According to ML-r2SCAN+rVV10, ScI3 (space group Cmcm) has a hole effective mass mh* of 0.78 m0.